Within ML-r²SCAN, Ag2AlS4Tl (space group I-4) is found to have an optical dielectric constant calculated with r2SCAN of 7.09.